These calculated values have been blurred a little, so none is exact

At the approximate HSE level, Ti<sub>Al</sub>-C<sub>Al</sub> in α-Al<sub>2</sub>O<sub>3</sub> in No. 167 shows a binding energy (positive if they attract) (C_Al(+1) + Ti_Al(+1) → C_Al–Ti_Al(+2)) of 0.72 eV.
At the approximate HSE level, V<sub>O</sub>-Mg<sub>Hf</sub> in monoclinic HfO<sub>2</sub> shows a binding energy (positive if they attract) (Mg_Hf(-2) + v_O(0) → Mg_Hf–v_O(-2)) of -0.08 eV.
According to approximate HSE, Li<sub>i</sub>-Be<sub>Ga</sub> in beta-Ga<sub>2</sub>O<sub>3</sub> has a transition level below conduction band (+1/0) of 4.19 eV.
At the approximate HSE level, V<sub>Si</sub>-B<sub>C</sub> in 4H-SiC (remark: B_C–v_Si can rearrange into a lower defect; v_Si can rearrange into a lower defect) shows a binding energy (positive if they attract) (Fermi level at the valence band's top) of 2.6 eV.
At the approximate r²SCAN level, C diffusing interstitially in wurtzite AlN in No. 186 (q=-2) (remark: In r2SCAN a form with the displaced host atom further from the guest, or the host further rearranged, lies up to 0.1 eV below the lowest compact form) shows a migration barrier (in all three dimensions) of 2.03 eV.
According to approximate HSE, N on O's site next to Y on Zr's site in HfZrO4 in Pc (an ordered alloy) (remark: the host may rearrange around N_O–Y_Zr(+6); N_O–Y_Zr(+6) may not be converged; the host may rearrange around N_O–Y_Zr(+4); N_O–Y_Zr(+4) may not be converged) has a transition level above valence band (+6/+4) of 0.65 eV.